GaAsS4 in I-4 by ML-r²SCAN+rVV10 → D_calc 3.21 g/cm^3
Ti4VC4 in I4/m by ML-PBEsol → D_calc 5.00 g/cm^3
NiAsSe3 in C2/m by ML-r²SCAN+rVV10 → D_calc 5.67 g/cm^3
Ba7Zr(BO3)6 in R-3 by ML-r2SCAN → D_calc 4.82 g/cm^3
Sc6TiC7 in I4/mmm by ML-r2SCAN → D_calc 3.82 g/cm^3
La2MgSn8 in P4/mmm by ML-r2SCAN → D_calc 6.79 g/cm^3
NaZn2ScF8 in C2/m by ML-r²SCAN+U → D_calc 3.71 g/cm^3
BeSn2Co2 in Pmc21 by ML-r²SCAN+rVV10 → D_calc 8.22 g/cm^3